{"compound": "monolayer Bi2Te3 on TaS2", "method": "ML-r²SCAN+rVV10 with HSE06 band edges", "remark": "this method failed a lab check", "electron barrier [eV]": 0.5}